Gd2LuBiO6 in P2_1/c by ML-DFT (r2SCAN) → hole mass 1.40 mₑ